Rough figures, taken from calculations and perturbed at random.

The short answer is that the approximate DFT (r2SCAN) lowest energy found relative to the nearest pair (charge +4, 3.64 Å apart) for a vacancy of O next to a vacancy of O in cubic Sc2O3 (Ia-3) is about 0.1 eV.
When a vacancy on the O sublattice neighboring Sn on the Hf site in monoclinic HfO2 (P21/c) is treated with approximate DFT (r2SCAN), the lowest energy found relative to the nearest pair (charge +2, 4.77 Å apart) is about 0.53 eV.
Note on In on the Hf site neighboring C on the O site in baddeleyite-type HfO2: lowest energy found relative to the nearest pair (charge -3, 4.02 Å apart) with approximate DFT (r2SCAN) is 0.16 eV.
The approximate DFT (r2SCAN) value of the lowest energy found relative to the nearest pair (charge -2, 4.76 Å apart) for N on the O site neighboring N on the O site in tetragonal rutile SnO2 is about -0.2 eV.
Within the approximate DFT (r2SCAN) approximation, the lowest energy found relative to the nearest pair (charge -2, 3.85 Å apart) for Ge on Si's site next to Zn on Si's site in diamond cubic Si (Fd-3m) takes the value -0.05 eV.
The lowest energy found relative to the nearest pair (charge +3, 4.54 Å apart) obtained with approximate DFT (r2SCAN) for C on Ga's site next to F on N's site in wurtzite GaN (P63mc) is 1.45 eV.
As for N on O's site next to Zr on La's site in hexagonal La2O3 (P-3m1), the lowest energy found relative to the nearest pair (charge 0, 4.59 Å apart) with approximate DFT (r2SCAN) comes out at 0.48 eV.
The approximate DFT (r2SCAN) result for the lowest energy found relative to the nearest pair (charge -1, 4.41 Å apart) of a vacancy on the Sn sublattice neighboring F on the O site in tetragonal SnO is about 0.3 eV.
Entry for Se on the P site neighboring C on the P site in ZB InP: approximate DFT (r2SCAN) lowest energy found relative to the nearest pair (charge 0, 5.91 Å apart) = 0.08 eV.
